# Properties predicted by machine learning (not calculations)

Q: What does ML-r2SCAN give for CoFe2S4 in Fd-3m?
A: The interband ε_2 at 0.75 eV is 15.7.

Task: estimate the ML-r2SCAN result for Ge4Ga in R-3m.
Answer: interband ε_2 at 0.75 eV 6.1

Task: estimate the ML-r2SCAN result for MgCo4Al8 in I4/mmm.
Answer: interband ε_2 at 0.75 eV 54

Task: estimate the ML-r2SCAN result for Ag5Zr4La in P4/mmm.
Answer: interband ε_2 at 0.75 eV 51

Q: What does ML-r2SCAN give for La8OSe4S3 in R-3m?
A: The interband ε_2 at 0.75 eV is 42.4.

Task: estimate the ML-r2SCAN result for Al16Pd9Y2 in Immm.
Answer: interband ε_2 at 0.75 eV 49.7

Task: estimate the ML-r2SCAN result for CrRbN2 in Fd-3m.
Answer: interband ε_2 at 0.75 eV 6.7

Task: estimate the ML-r2SCAN+rVV10 result for RuLa4Se2Po in R-3m.
Answer: interband ε_2 at 0.75 eV 12.6

Task: estimate the ML-r2SCAN result for AgNiSb4 in P2_1/c.
Answer: interband ε_2 at 0.75 eV 48.1

Task: estimate the ML-r2SCAN result for Cr2Al in P-3m1.
Answer: interband ε_2 at 0.75 eV 21.9

Task: estimate the ML-r2SCAN+rVV10 result for GeSbC2F in P4/nmm.
Answer: interband ε_2 at 0.75 eV 5.03

Q: What does ML-r2SCAN give for Sc2Ru2RhSi in Cmcm?
A: The interband ε_2 at 0.75 eV is 45.4.

Q: What does ML-r2SCAN give for ScRh2Ge2 in I4/mmm?
A: The interband ε_2 at 0.75 eV is 35.6.

Q: What does ML-r2SCAN give for Cu3MgCaBaSb4 in P-4m2?
A: The interband ε_2 at 0.75 eV is 7.5.

Task: estimate the ML-r2SCAN result for Al16Ir3Y4 in Cmmm.
Answer: interband ε_2 at 0.75 eV 34.9

Task: estimate the ML-r2SCAN result for Ca2ZnGa2 in Immm.
Answer: interband ε_2 at 0.75 eV 24.2

Task: estimate the ML-r2SCAN result for SnNiAs in P2_1/c.
Answer: interband ε_2 at 0.75 eV 35.3

Q: What does ML-r2SCAN give for Pt2Co2La in I4/mmm?
A: The interband ε_2 at 0.75 eV is 42.8.

Task: estimate the ML-r2SCAN result for In9Al19Y4Ca2 in I-4m2.
Answer: interband ε_2 at 0.75 eV 80

Q: What does ML-r2SCAN give for Ni12Sc2P7 in P-6?
A: The interband ε_2 at 0.75 eV is 52.

Q: What does ML-r2SCAN give for Zn2HfN3 in P-3m1?
A: The interband ε_2 at 0.75 eV is 13.6.

Q: What does ML-r2SCAN give for Ag3CuTi8 in P4/mmm?
A: The interband ε_2 at 0.75 eV is 37.5.

Task: estimate the ML-r2SCAN result for Cu3Pd2Sc4 in C2/m.
Answer: interband ε_2 at 0.75 eV 48.4

Task: estimate the ML-r2SCAN result for Au2CaLa in P4/mmm.
Answer: interband ε_2 at 0.75 eV 28.7

Task: estimate the ML-r2SCAN+rVV10 result for BiZr2Ba2Te in P4mm.
Answer: interband ε_2 at 0.75 eV 11.3

Task: estimate the ML-r2SCAN result for Au4Pt2Cr2La12N3 in P2_1/c.
Answer: interband ε_2 at 0.75 eV 39.4

Task: estimate the ML-r2SCAN result for Sn3InLa12 in P4/mmm.
Answer: interband ε_2 at 0.75 eV 44.4

Q: What does ML-r2SCAN give for Au2Co7AlY2 in Pm?
A: The interband ε_2 at 0.75 eV is 53.

Q: What does ML-r2SCAN give for Sc2Rh3Ge in R-3m?
A: The interband ε_2 at 0.75 eV is 44.0.

Q: What does ML-r2SCAN+rVV10 give for La3PuGe6Te2Au12 in Imm2?
A: The interband ε_2 at 0.75 eV is 35.2.

Q: What does ML-r2SCAN give for Hg2Sc6TeSe4S3 in P3m1?
A: The interband ε_2 at 0.75 eV is 10.0.

Task: estimate the ML-r2SCAN result for AlAuBaGe2 in I4mm.
Answer: interband ε_2 at 0.75 eV 32.9